{"compound": "ZrMn3Nb8Fe4", "space_group": "#139", "method": "ML-DFT (r2SCAN)", "estimated E_gap [eV]": 0.00}
{"compound": "Ba3GdSiAgSe7", "space_group": "#123", "method": "ML-r²SCAN+rVV10", "conduction-band effective mass [mₑ]": 0.62}
{"compound": "amorphous tungsten magnesium oxide (Mg/(W+Mg) = 0.22)", "method": "ML-DFT (r2SCAN)", "remark": "a learned potential made the glass", "static relative permittivity": 9.8}
{"compound": "PuMn2Si2C", "space_group": "P4/mmm", "method": "ML-DFT (r2SCAN)", "estimated E_gap [eV]": 0.00}
{"compound": "Li2Ca6Tl", "space_group": "#189", "method": "ML-DFT (r2SCAN)", "estimated E_gap [eV]": 0.00}
{"compound": "Na3AgU2Se6", "space_group": "#12", "method": "ML-r²SCAN+rVV10", "estimated E_gap [eV]": 0.39}
{"compound": "Zn", "space_group": "Im-3m", "system": "dilute In solute", "method": "ML-DFT (r2SCAN)", "impurity solution energy relative to its pure element [eV]": 0.54}
{"compound": "TaAlCr2Fe2Mo3", "space_group": "P-3m1", "method": "ML-DFT (r2SCAN)", "intraband plasma frequency [eV]": 2.20}
{"compound": "interface between Ti5Si3 and ZnO(10-10)", "method": "ML-DFT (r2SCAN)", "interfacial energy [J/m2]": -0.60}
{"compound": "amorphous niobium silicon oxide (Si/(Nb+Si) = 0.04)", "method": "ML-r²SCAN+rVV10", "remark": "a learned potential made the glass", "E_form [eV atom⁻¹]": -2.83}
{"compound": "amorphous Ga30S70", "method": "ML-r²SCAN+D3", "remark": "a learned potential made the glass", "E_form [eV atom⁻¹]": -0.44}
{"compound": "(3 1 -2)-oriented Mo4AlGe surface", "space_group": "#12", "method": "ML-DFT (r2SCAN)", "surface formation energy [J/m2]": 2.32}
{"compound": "amorphous Ta60Al14Ga14Ge12 oxide", "method": "ML-r²SCAN+rVV10", "remark": "a learned potential made the glass", "Young modulus [GPa]": 90}
{"compound": "CaAg2ZrF8", "space_group": "#47", "method": "ML-DFT (r2SCAN)", "elastic shear modulus [GPa]": 26.5}
{"compound": "amorphous SiO2/HfO2 with a mixed-oxide dipole layer (75% Ce, 25% Ho)", "method": "ML-DFT (r2SCAN)", "remark": "a learned potential made the glass; this method failed a lab check; the HfO2 is largely crystalline", "Vth change [V]": -0.448}
{"compound": "CsAgTe", "space_group": "#62", "method": "ML-r²SCAN and r²SCAN+rVV10", "static dielectric constant": 8.3}
{"compound": "CsKCO3", "space_group": "C2/c", "method": "ML-DFT (r2SCAN)", "effective mass of holes [mₑ]": 8.8}
{"compound": "C5H9N5S", "space_group": "#14", "method": "ML-GW (G0W0@r²SCAN)", "estimated E_gap [eV]": 6.02}
{"compound": "CuAlSiTe4", "space_group": "Pc", "system": "(11-3) surface", "method": "ML-DFT (r2SCAN)", "surface formation energy [J/m2]": 0.38}
{"compound": "BeB2C2", "space_group": "#59", "method": "ML-DFT (r2SCAN)", "static dielectric constant": 10.5}
{"compound": "SrBi6Pa4O20", "space_group": "#2", "method": "ML-DFT (r2SCAN)", "high-frequency dielectric constant ε_∞": 5.29}
{"compound": "BaCa5O6", "space_group": "#60", "system": "vacant O site (Va_O), at the defect's most favorable μ limit", "method": "ML-r²SCAN with HSE06 band edges", "remark": "further charges may be stable", "defect formation energy with E_F halfway between the VBM and CBM [eV]": -0.24}
{"compound": "AgMo2O6", "space_group": "#83", "method": "ML-DFT (r2SCAN)", "formation energy from the elements [eV atom⁻¹]": -1.76}
{"compound": "tetragonal MoB(001)/cubic RbMnF3(111) Schottky contact", "method": "ML-r²SCAN+rVV10 with HSE06 band edges", "remark": "this method failed a lab check", "E_c − E_F at the interface [eV]": 3.10}
{"compound": "interface of CaZr0.75Sn0.25O3 with KNbO3 on a (001) PbZr0.5Ti0.5O3 substrate", "method": "an ML model of a dielectric-dependent hybrid + spin-orbit coupling", "remark": "this method failed a lab check", "valence band offset E_v(CaZr0.75Sn0.25O3) − E_v(KNbO3) [eV]": -0.65}
{"compound": "CeCoSn", "space_group": "#62", "system": "neutral vacant Co site (Va_Co), Co-rich conditions", "method": "ML-DFT (r2SCAN)", "energy of formation [eV]": 0.24}
{"compound": "Sr3CaRh", "space_group": "#46", "method": "ML-DFT (r2SCAN)", "estimated E_gap [eV]": 0.00}
{"compound": "beta-Ca", "system": "isolated Cu solute atom", "method": "ML-DFT (r2SCAN)", "impurity solution energy relative to its pure element [eV]": 0.72}
{"compound": "amorphous Fe59B21Zr20", "method": "ML-DFT (r2SCAN)", "remark": "a learned potential made the glass; the modulus is about 15% above a fully relaxed glass's", "Young modulus [GPa]": 143}
{"compound": "NbIr on Si(001)", "method": "ML-r²SCAN with HSE06 band edges", "remark": "this method failed a lab check", "E_c − E_F at the interface [eV]": 0.49}
{"compound": "CaBi2ZrS6", "space_group": "#13", "method": "ML-r²SCAN, without spin-orbit coupling, over all directions", "conduction-band effective mass [mₑ]": 0.88}
{"compound": "In4AlN", "space_group": "#166", "method": "ML-DFT (r2SCAN)", "estimated E_gap [eV]": 0.00}